Properties predicted by machine learning for possibly hypothetical materials.

With ML-HSE06, we obtain for Li5Cu2Bi5Sb2S14 (Cmc2_1) a predicted energy gap of 1.67 eV.
Calculations on migration of the Mg vacancy in ordered Cd0.5Mg0.5Te (R3m) (ion charge: 2, path: the easiest) with ML-r2SCAN+rVV10 on a learned potential's paths yield a diffusion energy barrier of 0.86 eV.
Calculations on the (2 1 1) facet of ordered Zr0.5Hf0.5Tc (Fm-3m) with ML-r2SCAN yield a work function φ of 3.76 eV.
Calculations on SbF5 (C2/c) with ML-r2SCAN and r2SCAN+rVV10 yield a low-frequency dielectric constant of 4.89.